Output of a DFT surrogate for materials that may not exist (not calculations).

amorphous Al74Si26 by ML-r2SCAN (remark: a learned potential made the glass; the modulus is about 15% above a fully relaxed glass's) -> modulus of elasticity in tension 87 GPa
In4SnTe5 in P-4, (101) surface by ML-r2SCAN+rVV10 -> electron work function 4.44 eV
silica in P3221, Sb on the Si site (Sb(Si)) by ML-r2SCAN with HSE06 band edges (remark: further charges may be stable) -> (0/−1) acceptor level above the valence band 4.47 eV
kesterite-type CZTS, Pr on the Zn site (Pr(Zn)) by ML-r2SCAN with HSE06 band edges (remark: further charges may be stable; 4f levels left out) -> (+1/0) donor level above the valence band 1.26 eV
Au impurity in Cu at T = 550 K by ML-r2SCAN -> grain-boundary segregation free energy ΔG_seg -0.33 eV
glassy Si30.1Mg4.9O65 by ML-r2SCAN (remark: a learned potential made the glass) -> estimated energy gap including band tails 4.68 eV
amorphous Sb44S39Se17 by ML-r2SCAN (remark: a learned potential made the glass) -> εs 24.2
Ti2AgSe4 in P2/m by ML-r2SCAN -> estimated band gap 0.00 eV
TlTmHfSe4 in P-1 by ML-r2SCAN and r2SCAN+rVV10 -> clamped-ion dielectric permittivity ε(∞) 7.55
Hf3Ni7P4 in C2/m by ML-r2SCAN -> plasma energy ħω_p 2.25 eV
glassy FeAsS (atomic ratio Fe:As:S = 62:13:25) by ML-r2SCAN (remark: a learned potential made the glass) -> εs 15.2
VSc2Te5 in P-1 by ML-r2SCAN -> bulk modulus B 31.7 GPa
I impurity in Ir at T = 500 K by ML-r2SCAN -> grain-boundary segregation free energy ΔG_seg -1.82 eV
Ti13Ge4S6N3O2 in Cm, (20-1) surface by an ML model of the study of adsorption in HSE06+D4 (starting from r2SCAN's structures) -> energy of adsorption of hydrogen from D4-corrected HSE06 -0.55 eV
SrSn3Sb6Au14 in I4/mmm, neutral vacant Sn site (Va(Sn)), Sn-rich conditions by ML-r2SCAN -> E_f 0.73 eV
Sr2SiPN2F5 in P-3m1, at a temperature of 300 K by ML-r2SCAN -> isotope-pure lattice thermal conductivity (LTC) 2.90 W/(m K)
CsSbH4(201) slab in Pbam, from the bulk band edges by ML-HSE06 -> ionisation energy 4.91 eV
InLu3B3TeH4N8 in P-4 by ML-r2SCAN and r2SCAN+rVV10 -> clamped-ion dielectric permittivity ε(∞) 5.86
Ag2BaGeF8 in P2/m by ML-r2SCAN -> CBM effective mass 0.57 m0
amorphous SiO2/HfO2 with an oxide layer of 75% Sn and 25% Ac by ML-r2SCAN (remark: a learned potential made the glass; this method failed a lab check; the HfO2 is largely crystalline) -> gate threshold voltage shift -0.219 V
MoBeGeO6 in P1 by ML-r2SCAN -> ΔHf -2.14 eV per atom
TiGeO3(10-10) slab in R-3, from the bulk band edges by ML-HSE06 -> ionisation energy 5.46 eV
InAs(110) on BaSe3(100) by ML-r2SCAN+rVV10 (remark: this method failed a lab check) -> interface separation energy 0.75 J m-2
ZnO(10-10) on SiC(110) [F-43m] by ML-r2SCAN+rVV10 (remark: this method failed a lab check) -> interface separation energy 2.86 J m-2